Surrogate-model predictions

## Pm-3m ScPt(110) on F-43m InP(110)
surrogate r²SCAN+rVV10 results
remark: this method failed a lab check: work of separation
work of separation: 2 J/m²